Neural-network predictions for possibly hypothetical materials.

Ca3V6Si4O26 (space group P21/c), Si on V's site, in the growth that favours it most
functional: ML-r²SCAN with HSE06 band edges
remark: further charges may be stable
energy of defect formation with the Fermi level at the gap centre: 1.2 eV

ordered Mg0.5Zn0.5Se (space group #31), Li substituting for Zn, at the defect's most favorable μ limit
functional: ML-r²SCAN+rVV10 with HSE06 band edges
remark: further charges may be stable
energy of defect formation with the Fermi level at the gap centre: 0.0 eV